ML estimates (not calculations)

ML-r2SCAN predicts that Ti2CdMn3 (Cm) has a C44 of 59.5 GPa.
ML-r2SCAN predicts that M-NbNdO4 has a sound velocity v_T (shear mode) of 2.92 km/s.
ML-HSE06 with spin–orbit coupling gives Al0.125Ga0.875As/In0.3125Ga0.6875As, coherently strained to (001)-oriented GaAs a predicted band gap of In0.3125Ga0.6875As of 0.87 eV.
ML-r2SCAN gives SnSc3ZrYC2 (C2/m, No. 12) an unscreened plasma energy (minimum over polarisation directions) of 1.32 eV.